Rough figures, taken from calculations and perturbed at random

formula, system, theory, remark, result
monoclinic HfO2, nearest-neighbor Nb(Hf)–N(O) pair, approximate DFT-HSE06, N_O–Nb_Hf(+6) may not be converged; the host may rearrange around N_O(+6); N_O(+6) may not be converged, binding energy (positive if they attract) (Fermi level at the host's own trapped hole's level) -1.16 eV
baddeleyite (O2Zr), nearest-neighbor H(i)–Cl(O) pair, approximate DFT-HSE06, -, binding energy (positive if they attract) (between neutral defects) 2.04 eV